At the ML-r2SCAN level, CsLuTlBF$_{10}$ (space group P2$_{1}$, monoclinic) (remark: without LO-TO splitting) shows a highest optical phonon frequency at Γ of 1045 cm⁻¹. According to ML-r2SCAN, Y$_{2}$RhSbO$_{7}$ (space group Imma, orthorhombic) (remark: without LO-TO splitting) has a highest optical phonon frequency at Γ of 754 cm⁻¹. At the ML-r2SCAN level, C6H13FO5 (space group P21) (remark: without LO-TO splitting) shows a highest optical phonon frequency at Γ of 3277 cm⁻¹. According to ML-r2SCAN, Mg2GeSe4 (space group Pnma) (remark: without LO-TO splitting) has a highest optical phonon frequency at Γ of 329 cm⁻¹. According to ML-r2SCAN+rVV10, Ca$_{5}$PbTe$_{6}$ (space group C2/m, monoclinic) (remark: without LO-TO splitting) has a highest optical phonon frequency at Γ of 200 cm⁻¹. At the ML-r2SCAN+U level, PdVSi$_{2}$O$_{7}$ (space group C2, monoclinic) (remark: without LO-TO splitting) shows a highest optical phonon frequency at Γ of 1068 cm⁻¹. According to ML-r2SCAN, ScGa$_{2}$FeO$_{6}$ (space group R$\bar{3}$c, rhombohedral) (remark: without LO-TO splitting) has a highest optical phonon frequency at Γ of 701 cm⁻¹. At the ML-r2SCAN level, ordered Hg$_{0.25}$Mg$_{0.75}$S (space group Pmn2$_{1}$, orthorhombic) (remark: without LO-TO splitting) shows a highest optical phonon frequency at Γ of 359 cm⁻¹.